Estimates for ideal, clean interfaces

Task: estimate the estimated r2SCAN+rVV10 result for a rhombohedral Sb(0001)/rhombohedral YOF(01-12) stack (remark: this method failed a lab check: work of separation).
Answer: interfacial work of separation 0.3 J m⁻²

Task: estimate the estimated r2SCAN+rVV10 result for a hexagonal Ti(0001)/monoclinic NbAs2(10-1) stack.
Answer: interfacial work of separation 3.96 J m⁻²

Task: estimate the estimated r2SCAN+rVV10 result for Pm-3m HoRh(110) on P42/mnm IrO2(110).
Answer: interfacial work of separation 4.03 J m⁻²

Q: What does estimated r2SCAN+rVV10 give for a TiAl3-type NbGa3(112)/B1 HoAs(100) stack?
A: The interfacial work of separation is 1.51 J m⁻².

Task: estimate the estimated r2SCAN+rVV10 result for an α-Ga(001)/CrSi2-type TaGe2(0001) stack.
Answer: interfacial work of separation 2.05 J m⁻²

Task: estimate the estimated r2SCAN+rVV10 result for a hexagonal NbB2(0001)/trigonal Mg4Ta2O9(0001) stack (remark: this method failed a lab check: work of separation).
Answer: interfacial work of separation 2.75 J m⁻²

Q: What does estimated r2SCAN+rVV10 give for a rhombohedral LaCuO2(01-12)/cubic HgF2(100) stack?
A: The interfacial work of separation is 1.52 J m⁻².

Q: What does estimated r2SCAN+rVV10 give for Pm-3m TiTc(100) on Pmc21 AlGaN2(010) [wurtzite (10-10)] (remark: this method failed a lab check: work of separation)?
A: The interfacial work of separation is 2.72 J m⁻².

Q: What does estimated r2SCAN+rVV10 give for a B2 HoHg(111)/monoclinic TaSb2(001) stack?
A: The interfacial work of separation is 2.73 J m⁻².

Task: estimate the estimated r2SCAN+rVV10 result for Tl(0001) on Mo2C(101) (ζ-Fe2N structure) (remark: this method has passed no lab check, and failed one on pairs that react).
Answer: interfacial work of separation 1.82 J m⁻²

Task: estimate the estimated r2SCAN+rVV10 result for a cubic SrPd2(111)/monoclinic Pd5B2(100) stack.
Answer: interfacial work of separation 2.68 J m⁻²

Task: estimate the estimated r2SCAN+rVV10 result for a MAX-phase Zr2InN(0001)/hexagonal CaAgAs(10-10) stack (remark: this method failed a lab check: work of separation).
Answer: interfacial work of separation 2.87 J m⁻²